Values estimated by a neural network for materials that may not exist.

formula  symmetry  case  functional  ionization energy [eV]
Sr2BP2Cl  Pnma  (101) surface, from the bulk band edges  ML-HSE06 hybrid DFT  4.17
(110)-oriented monoclinic Ba3IrO6Zn surface  C2/c  from the bulk band edges  ML-HSE06 hybrid DFT  3.24
(230)-oriented orthorhombic Al2As2Sn surface  Pmn21  from the bulk band edges  ML-r²SCAN+rVV10  4.94
(100)-oriented orthorhombic AgB3O5 surface  Pna21  from the bulk band edges  ML-HSE06 hybrid DFT  8.64
BaCrThN4  P21/m  (101) surface, from the bulk band edges  ML-r2SCAN meta-GGA  3.62
(10-11)-oriented hexagonal AgCaP surface  P63/mmc  from the bulk band edges  ML-r2SCAN meta-GGA  2.36
AgIrS2  P21/m  (100) surface, from the bulk band edges  ML-HSE06 hybrid DFT  5.96
(001)-oriented orthorhombic sodium permanganate surface  Pnma  from the bulk band edges  ML-r2SCAN meta-GGA  8.12
Ba3In2Se6  C2/c  (001) surface, from the bulk band edges  ML-r²SCAN+rVV10  5.19
(11-20)-oriented trigonal Cl6Li2Tc surface  P-31m  from the bulk band edges  ML-HSE06 hybrid DFT  8.23
(001)-oriented triclinic C13H10N4O surface  P-1  from the bulk band edges  ML-r2SCAN meta-GGA  5.45
(111)-oriented orthorhombic H2SiCO surface  Pnma  from the bulk band edges  ML-r2SCAN meta-GGA  6.10